A fitted model's guesses for possibly hypothetical materials (not first-principles results)

- CrIr₅Zr₂ [I4/mmm, No. 139]: ML-r2SCAN unscreened plasma energy of free electrons 4.92 eV
- Pd₂Sc₂Si [C2/c, No. 15]: ML-r2SCAN unscreened plasma energy of free electrons 2.37 eV